Formula & Symmetry & System & Functional & Remark & Result \\
\hline
InNi in contact with a-HfO2, interfacial oxygen 4.5 nm⁻² & - & - & ML-r2SCAN & a learned potential made the glass; this method failed a lab check & effective work function 4.82 eV \\
CsBi2VO6 & P-1 & - & ML-r2SCAN+rVV10 & - & formation energy -1.97 eV per atom \\
Fd-3m C(111) on P3121 AlPO4(0001) & - & - & ML-r2SCAN+rVV10 with HSE06 band edges & - & valence offset (film less substrate) 2.30 eV \\
magnesium selenide/Zn0.1875Cd0.8125Se0.375Te0.625, (001) orientation, at the in-plane lattice constant of InAs0.625P0.375 & - & - & ML-HSE06 with spin–orbit coupling & this method failed a lab check & hole barrier from the first layer into the second -1.58 eV \\
CsV3O8 & P21/m & - & ML-r2SCAN & - & hole mass 8.3 m_e \\
Mg2RuO4 & P4122 & (001) surface & ML-r2SCAN+rVV10 & - & ionization energy 4.24 eV \\
NbPd3 on GaAs(001) & - & - & ML-r2SCAN with HSE06 band edges & this method failed a lab check & electron barrier 0.63 eV \\
Gd3Si5 contact on zinc oxide (10-10) & - & - & ML-r2SCAN & - & interface energy -2.25 J/m² \\
Cu3NbO4 & P1 & - & ML-r2SCAN & - & hole mass 4.8 m_e \\
W3N in contact with a-SiO2 & - & - & ML-r2SCAN & a learned potential made the glass; this method failed a lab check & effective work function 4.22 eV \\
two-layer ZrCl2 slab & - & - & ML-r2SCAN+rVV10 & this method failed a lab check & work of separation 0.251 J/m² \\
Pu2Zn5Ni6Ge7 & Cmmm & - & ML-r2SCAN & - & formation energy -0.36 eV per atom \\
HgZnCl4 & I222 & - & ML-r2SCAN+rVV10 & - & hole mass 3.06 m_e \\
amorphous SiO2/HfO2 interface modified by an oxide layer of 75 at.% Te and 25 at.% Tl on a cation basis & - & - & ML-r2SCAN & a learned potential made the glass; this method failed a lab check; the HfO2 is largely crystalline & threshold shift -0.972 V \\
SrGe & P212121 & - & ML-r2SCANh & - & formation energy -0.69 eV per atom \\
La2CF2 & P-3m1 & - & ML-r2SCAN+U & - & estimated band gap 1.36 eV \\
Mg2Cu4SiGe2O10 & P-1 & - & ML-r2SCAN & - & estimated band gap 1.33 eV \\
Pnma CaTiO3(100) on P31c Si3N4(10-10) & - & - & ML-r2SCAN+rVV10 & this method failed a lab check & work of separation 2.76 J/m² \\
zirconium pentatelluride (010) [Cmcm]/zinc sulfide (111)A [F-43m] Schottky contact & - & - & ML-r2SCAN+rVV10 with HSE06 band edges & this method failed a lab check & electron barrier 2.22 eV \\
FeCo (110) [Pm-3m]/zinc diarsenide (100) [P21/c] Schottky contact & - & - & ML-r2SCAN+rVV10 with HSE06 band edges & this method failed a lab check & electron barrier 0.53 eV \\
BaLa9Bi2 & Pm & - & ML-r2SCAN & - & plasma frequency 1.57 eV \\
C5H4BrClNaN & P21/c & - & ML-r2SCAN+rVV10 & - & hole mass 5.8 m_e \\
K2AuF7 & R3m & - & ML-HSE06 with spin–orbit coupling & - & electron effective mass 2.9 electron masses \\
SrPt2P2 & P63/mmc & Pt migration by the interstitial mechanism, path: the easiest & ML-r2SCAN+rVV10 on a learned potential's paths & - & migration barrier 0.71 eV \\
TiV2Co3Au7 & Cmcm & - & ML-r2SCAN & - & shear modulus 44.8 GPa \\
RbNaNiP2 & P3121 & (10-10) slab & ML-r2SCAN & - & ionization energy 1.75 eV \\
Rb5BiMo4O16 & C2/c & vacant Bi site & ML-r2SCAN with HSE06 band edges & further charges may be stable & transition level above valence band (0/-1) 1.79 eV \\
a-Ge57Si16Te27 (at.%) & - & - & ML-r2SCAN+D3 & a learned potential made the glass & formation energy 0.02 eV/atom \\
4H-type silicon carbide (11−20)/calcium (111) interface & - & - & ML-r2SCAN+rVV10 & this method failed a lab check & work of separation 2.33 J/m² \\
Nd2Nb2CrInO11 & R3m & - & ML-r2SCANh & - & static dielectric constant 41.9 \\
Re2Ag6AtBr3N12 & Fmm2 & - & ML-HSE06 & - & estimated band gap 1.46 eV \\
MgRh5As & P4/mmm & Mg/Rh site exchange, charge: 0 & ML-r2SCAN & - & energy to exchange two nearby atoms 0.92 eV \\